Surrogate-model predictions

| Crystal | Space group | System | Theory | Migration barrier [eV] |
|---|---|---|---|---|
| GaAs | F-43m | S migration by the vacancy mechanism, zinc-blende, on As's site, paired with a vacancy of As, charge -1 | ML-r2SCAN meta-GGA | 2.68 |
| 3C-SiC | - | cobalt hopping between interstitial positions, q = +1 | surrogate HSE06 hybrid DFT | 2.78 |
| zinc-blende ZnSe | - | lanthanum hopping between interstitial positions, q = +3 | ML-r2SCAN meta-GGA | 1.25 |
| ZnS | F-43m | W migration by the vacancy mechanism, zinc-blende, on Zn's site, paired with a vacancy of Zn, charge -2 | ML-predicted HSE06 hybrid DFT | 1.84 |
| Ge | Fd-3m | Au migration by the interstitial mechanism, diamond-cubic, charge -1 | surrogate HSE06 hybrid DFT | 0.54 |
| tetragonal ZrO2 | - | palladium hopping between interstitial positions, q = 0 | ML-r2SCAN meta-GGA | 1.52 |
| zinc-blende AlAs | - | zirconium hopping between interstitial positions, q = 0 | estimated r2SCAN meta-GGA | 1.77 |
| BAs | F-43m | Ni migration by the vacancy mechanism, zinc-blende, on B's site, paired with a vacancy of B, charge -2 | ML-estimated HSE06 hybrid DFT | 3.54 |
| TiSi2 | Fddd | Mg migration by the vacancy mechanism, C54, on Ti's site, paired with a vacancy of Ti | ML-estimated r2SCAN meta-GGA | 3.87 |
| HfO2 | P21/c | Sc migration by the interstitial mechanism, monoclinic, charge +3 | ML-HSE06 hybrid DFT | 2.47 |
| corundum Al2O3 | - | chromium hopping between interstitial positions, q = +2 | estimated HSE06 hybrid DFT | 3.74 |
| rhombohedral LiTaO3 | - | gold hopping between interstitial positions, q = +2 | estimated r2SCAN meta-GGA | 1.55 |
| zircon-type HfSiO4 | - | antimony hopping between interstitial positions, q = +5 | ML-r2SCAN meta-GGA | 1.92 |
| rock-salt TiC | - | V_C-mediated K_C diffusion | ML-estimated r2SCAN meta-GGA | 4.69 |
| BN | P63/mmc | Br migration by the interstitial mechanism, hexagonal, charge +3 | surrogate r2SCAN meta-GGA | 0.63 |
| diamond-cubic Si | - | nitrogen hopping between interstitial positions, q = 0 | ML-predicted HSE06 hybrid DFT | 1.1 |
| YF3 | Pnma | Sn migration by the interstitial mechanism, orthorhombic, charge +4 | surrogate r2SCAN meta-GGA | 2.12 |
| Mo | Im-3m | La migration by the vacancy mechanism, bcc, on Mo's site, paired with a vacancy of Mo | surrogate r2SCAN meta-GGA | 1.83 |
| garnet Y3Al5O12 | - | gallium hopping between interstitial positions, q = +1 | ML-HSE06 hybrid DFT | 0.77 |
| C | Fd-3m | Ag migration by the interstitial mechanism, diamond-cubic, charge 0 | ML-r2SCAN meta-GGA | 1.92 |
| rock-salt TaC | - | vacancy-mediated vanadium diffusion on the carbon sublattice | ML-estimated r2SCAN meta-GGA | 4.27 |
| fluorite-type CoSi2 | - | V_Co-mediated Cr_Co diffusion | ML-estimated r2SCAN meta-GGA | 2.52 |
| wurtzite GaN | - | zirconium hopping between interstitial positions, q = +4 | ML-predicted r2SCAN meta-GGA | 1.71 |
| bixbyite Sc2O3 | - | tin hopping between interstitial positions, q = 0 | surrogate HSE06 hybrid DFT | 1.26 |